These calculated values have been blurred a little, so none is exact.

With exchange and correlation described by approximate HSE, the migration barrier for 3D diffusion for vacancy-mediated germanium diffusion on the gallium sublattice in GaSb (-2 charge state) is about 2.03 eV.
The table lists the approximate HSE complex binding energy (positive if bound) for neutral defects for a complex of an arsenic vacancy and a sulfur substitutional on arsenic in GaAs (remark: the host may rearrange around S_As–v_As(0); S_As–v_As can rearrange into a lower defect; v_As can rearrange into a lower defect) as about 1.31 eV.
Evaluating the complex binding energy (positive if bound) for (Hf_Al-Y_Al)^{2-} from Hf_Al^{2-} + Y_Al^{0} for a complex of an yttrium substitutional on aluminum and a hafnium substitutional on aluminum in α-Al2O3 (remark: some electrons of Hf_Al–Y_Al(-2) may be the host's own; some electrons of Hf_Al(-2) may be the host's own) with approximate PBE0 gives about 1.0 eV.
The approximate r²SCAN value of the interface segregation energy with respect to a bulk-like site in Si0.75Ge0.25 for C in place of Ge or Si at the interface of Si0.75Ge0.25 on Si(001) (1.69×10¹⁴ per cm²) (remark: the alloy is an ordered stand-in) is about -0.1 eV.
At the approximate r²SCAN with HSE06 band edges level, the hole injection barrier for Hf5Si3 on a diamond (111) substrate (remark: this method failed its lab check) is about 1.2 eV.
With the approximate r²SCAN (Ansatz, on a learned potential's structure, mesh ang: 32) functional, the segregation energy per point defect for a Σ5(310) CSL boundary in Mo decorated with O at interstice no. 1 works out to -1.99 eV.
Using approximate HSE, we find that the migration barrier for 3D diffusion for Be migration by the interstitial mechanism in SiC (F-43m, 3C, charge +2) is about 2.37 eV.
The ΔE_c (Pb3O4 relative to MoSe2) that approximate r²SCAN+rVV10 with HSE06 band edges assigns to Pb3O4 (110) grown on MoSe2 (0001) is about 0.54 eV.
The entry for a complex of an yttrium substitutional on aluminum and a nitrogen substitutional on oxygen in alpha-Al2O3 records the approximate HSE complex binding energy (positive if bound) for neutral defects as 0.7 eV.
For reference, the approximate r²SCAN+rVV10 with HSE06 band edges ΔE_c (MoTe2 relative to GeSe) for MoTe2 on GeSe is -0.42 eV.
In the approximate r²SCAN description of vacancy-mediated hafnium diffusion on the aluminum sublattice in AlAs (-2 charge state), the migration barrier for 3D diffusion is 1.85 eV.
Evaluating the conduction-edge offset (Ba0.9Lu0.1O1.05 relative to 4H-SiC) for the Ba0.9Lu0.1O1.05/4H-SiC insulator-semiconductor interface (remark: a learned potential made the glass; this method failed a lab check: barrier for electrons) with approximate r²SCAN with hybrid band edges gives -0.5 eV.
According to approximate r²SCAN+rVV10 with HSE06 band edges, the ΔE_v (AgAlTe2 relative to GeO2) for AgAlTe2 (110) grown on tetragonal GeO2 (100) equals about 2.8 eV.
Based on approximate HSE, the complex binding energy (positive if bound) for (Sc_Si-C_i)^{3+} from Sc_Si^{0} + C_i^{2+} + h⁺ for a complex of the carbon self-interstitial and a scandium substitutional on silicon in 4H-SiC (P63mc, hexagonal) (remark: Sc_Si–C_i(+3) can rearrange into a lower defect; Sc_Si–C_i(+3) may not be converged) is estimated at 1.27 eV.
